To the reader: each result here is what a machine-learned model estimates the named functional would give, not a calculation or measurement. Some random noise has been added.

Within the estimated r2SCAN approximation, the bulk-to-interface transfer energy (dopant energy at the best interface site minus that in the semiconductor) for the Sr/SiGe (100) heterointerface hosting an interstitial Mn atom (remark: an idealized interface) takes the value about -1.1 eV.
Based on estimated HSE06, the pair binding energy (neutral pair from neutral constituents, positive = bound) for B on Zn's site next to Ba on Zn's site in B4 ZnO is estimated at about 1.1 eV.
The predicted relaxed work of separation (impurity left on the energetically preferred surface) for Ru (0001) on MgO (110) (rock salt type) with 12.9 atoms of H per square nanometre between them (remark: this method failed a lab check: a work of adhesion's change between two substrates), using estimated r²SCAN+rVV10, is 1.55 J/m2.
For the pair binding strength (energy by which the neutral pair lies below its separate neutral constituents) for Se substituting for S paired with a single Ru adatom at nearest-neighbour distance in MoS₂ monolayer, the estimated HSE06 value is about 0.3 eV.
In the case of Nb at an interstitial site at the a-Zr₀.₇La₀.₃O₁.₈₅/Si (100) interface (remark: an idealized interface; a learned potential made the glass), the interface segregation energy (referenced to the dopant inside the semiconductor, negative if the best interface site attracts it) from estimated r2SCAN is 0.33 eV.
With exchange and correlation described by estimated r2SCAN, the interfacial segregation energy (energy at the preferred interface site, taking the semiconductor interior as zero) for a single As atom replacing Si at an interface site in the NbNi₃/Si (111) stack (remark: an idealized interface) is -0.68 eV.
Based on estimated HSE06, the binding energy (isolated defects minus complex) for neutral pair from neutral constituents for the ruthenium–zirconium complex (Ru_i–Zr_i) in α-Ge is estimated at about 1.9 eV.
For Au on Al's site next to P on N's site in wurtzite AlN (P63mc), estimated HSE06 gives the E_bind (neutral defects, positive = bound) as 2.2 eV.
Result for substitutional W on the Al site neighboring substitutional Au on the Al site in corundum (aluminium oxide), estimated HSE06 level, binding energy E_b (neutral defects, energy released on pairing): about 3.2 eV.
If you need the work of separation after relaxation for a layer of V (110) on a substrate of PbF₂ (111) (fluorite type) with F at a coverage of 0.20 ML sandwiched between them (remark: this method failed a lab check: a work of adhesion's change between two substrates), estimated r²SCAN+rVV10 gives about 1.70 J/m2.
The estimated r2SCAN data give the dopant segregation energy for the C_i defect located at the Si (100)/a-Hf₂La₂O₇ boundary (remark: an idealized interface; a learned potential made the glass) as 0.4 eV.
Property: pair binding energy; system: WSe₂ monolayer containing Br on the Se sublattice and an extra Ru atom on the monolayer as nearest neighbours (remark: all defects neutral); estimated HSE06 value: about 0.4 eV.
The pair binding energy for neutral pair from neutral constituents (energy cost of separating the pair) for Si on O's site next to interstitial Na in β-Ga2O3 (C2/m), according to estimated HSE06, is about 1.0 eV.
For the complex binding energy (energy cost of separating the pair) for neutral defects of a W–Co defect pair (Wᵢ–Coᵢ) in rutile tin dioxide, estimated HSE06 yields -0.4 eV.
For Bi occupying one W site with one P atom in place of a host Se atom as its nearest neighbour in WSe₂ monolayer, the estimated HSE06 pair stabilization energy (energy saved by combining two neutral defects into a neutral complex) is about 0.70 eV.
With estimated r2SCAN, the interface segregation energy (referenced to the dopant inside the semiconductor, negative if the best interface site attracts it) for a-ZrO₁.₇₁N₀.₁₉ on SiGe₃ (001) with In on a host lattice site at the interface (remark: an idealized interface; a learned potential made the glass) is about -0.6 eV.
Using estimated r2SCAN, we find that the relaxed separation work for the interface between TiN (001) and TaN-terminated Ta₂N (1̄21̄1) (ε-Fe2N type) containing 8.8 atoms of N per square nanometre (remark: not checked against measurements) is 0.1 J/m2.
